formula, symmetry, theory, elastic modulus [GPa]
orthorhombic NiY₂SiO₆, Pnma, ML-r2SCAN+U, 207